Estimates for ideal, clean interfaces

We ran ML-estimated r²SCAN+rVV10 on CaAg(010) covered by yttrium monosilicide (010) and found that its work of interfacial separation is 1.08 J/m^2.

When Sr(001) on V2C(111) (ζ-Fe2N structure) is calculated with ML-estimated r²SCAN+rVV10 (remark: this method has passed no lab check, and failed one on pairs that react), the work of separation (WoS) is 1.83 J/m^2.

We ran ML-estimated r²SCAN+rVV10 on barium telluride (100) covered by calcium hydride (001) and found that its work of interfacial separation is 0.49 J/m^2.

When tetragonal germanium dioxide (101) covered by silicon diselenide (010) is calculated with ML-estimated r²SCAN+rVV10, the work of interfacial separation is 0.19 J/m^2.

When zinc(0001)/C-terminated Ti3AlC(001) (antiperovskite structure) is calculated with ML-estimated r²SCAN+rVV10 (remark: this method has passed no lab check, and failed one on pairs that react), the work of separation (WoS) is 2.24 J/m^2.

When lanthanum oxychloride (001) covered by rhenium(10-10) is calculated with ML-estimated r²SCAN+rVV10 (remark: this method failed a lab check: work of separation), the work of interfacial separation is 0.55 J/m^2.

When molybdenum diboride (10-14) covered by tetragonal yttrium disilicide (001) is calculated with ML-estimated r²SCAN+rVV10, the work of interfacial separation is 2.46 J/m^2.

When potassium arsenide (10-10) covered by chromium aluminum carbide (0001) is calculated with ML-estimated r²SCAN+rVV10 (remark: this method failed a lab check: work of separation), the work of interfacial separation is 0.92 J/m^2.

When rhodium(001)/tantalum disilicide (10−11) (C40 structure) is calculated with ML-estimated r²SCAN+rVV10 (remark: this method has passed no lab check, and failed one on pairs that react), the work of separation (WoS) is 5.09 J/m^2.

We ran ML-estimated r²SCAN+rVV10 on CuScS2(11-20) covered by zinc chloride (110) and found that its work of interfacial separation is 0.57 J/m^2.

We ran ML-estimated r²SCAN+rVV10 on MnPd(101) covered by ZrRu(110) and found that its work of interfacial separation is 3.62 J/m^2.

We ran ML-estimated r²SCAN+rVV10 on rhodium(111) covered by yttrium tetraboride (110) and found that its work of interfacial separation is 4.25 J/m^2.

We ran ML-estimated r²SCAN+rVV10 on titanium trialuminide (001) covered by tantalum digermanide (10-11) and found that its work of interfacial separation is 3.13 J/m^2.

We ran ML-estimated r²SCAN+rVV10 on lithium(110)/Si-terminated trimolybdenum silicide (110) (A15 structure) (remark: this method has passed no lab check, and failed one on pairs that react) and found that its work of separation (WoS) is 2.2 J/m^2.

We ran ML-estimated r²SCAN+rVV10 on ruthenium(0001)/molybdenum mononitride (10−11) (δ-MoN structure) (remark: this method has passed no lab check, and failed one on pairs that react) and found that its work of separation (WoS) is 4.05 J/m^2.

We ran ML-estimated r²SCAN+rVV10 on P63/mmc Co(0001) on I-42d CuGaS2(101) (remark: this method failed a lab check: work of separation) and found that its work of interfacial separation is 1.91 J/m^2.

We ran ML-estimated r²SCAN+rVV10 on copper cadmium germanium selenide (001) covered by barium stannate (100) and found that its work of interfacial separation is 0.74 J/m^2.

When zinc orthostannate (001) [spinel (100)] covered by cubic copper(I) iodide (110) is calculated with ML-estimated r²SCAN+rVV10, the work of interfacial separation is 0.82 J/m^2.

We ran ML-estimated r²SCAN+rVV10 on beryllium telluride (111)A covered by bismuth telluride (0001) and found that its work of interfacial separation is 0.66 J/m^2.

When P63/mmc Ti3SiC2(10-12) on P63/mmc Cd(10-10) is calculated with ML-estimated r²SCAN+rVV10, the work of interfacial separation is 1.9 J/m^2.

We ran ML-estimated r²SCAN+rVV10 on I4/mmm WSi2(001) on P21/c NdPO4(010) (remark: this method failed a lab check: work of separation) and found that its work of interfacial separation is 0.87 J/m^2.

When strontium chloride (111) covered by hafnium(0001) is calculated with ML-estimated r²SCAN+rVV10 (remark: this method failed a lab check: work of separation), the work of interfacial separation is 0.71 J/m^2.

We ran ML-estimated r²SCAN+rVV10 on Pm-3m TmTl(111) on P4/nmm BaHBr(001) (remark: this method failed a lab check: work of separation) and found that its work of interfacial separation is 0.61 J/m^2.

We ran ML-estimated r²SCAN+rVV10 on cerium(111)/strontium fluoride (110) (fluorite structure) (remark: this method failed a lab check: a work of adhesion's change between two substrates) and found that its work of separation (WoS) is 0.8 J/m^2.

We ran ML-estimated r²SCAN+rVV10 on titanium(0001) covered by Pt2Si3(0001) and found that its work of interfacial separation is 4.36 J/m^2.

We ran ML-estimated r²SCAN+rVV10 on thorium monotelluride (110) covered by platinum manganese (101) and found that its work of interfacial separation is 2.48 J/m^2.

We ran ML-estimated r²SCAN+rVV10 on silica(100) (P41212) covered by NiMnSb(110) (remark: this method failed a lab check: work of separation) and found that its work of interfacial separation is 2.03 J/m^2.

When copper germanide (001) covered by strontium(10-11) is calculated with ML-estimated r²SCAN+rVV10, the work of interfacial separation is 1.96 J/m^2.

We ran ML-estimated r²SCAN+rVV10 on titanium nickel tin (110) covered by vanadium(100) (remark: this method failed a lab check: work of separation) and found that its work of interfacial separation is 3.57 J/m^2.

We ran ML-estimated r²SCAN+rVV10 on SrZn2As2(0001) covered by copper(110) (remark: this method failed a lab check: work of separation) and found that its work of interfacial separation is 2.17 J/m^2.

When CaMg2Sb2(0001) covered by YGe(001) is calculated with ML-estimated r²SCAN+rVV10 (remark: this method failed a lab check: work of separation), the work of interfacial separation is 1.15 J/m^2.

We ran ML-estimated r²SCAN+rVV10 on lanthanum hexaboride (111) covered by magnesium(0001) and found that its work of interfacial separation is 1.13 J/m^2.